Properties predicted by machine learning for real and hypothetical materials

[ML-HSEsol] HgSr2O2I2 (C2/m, no. 12): volumetric mass density = 6.06 g/cm3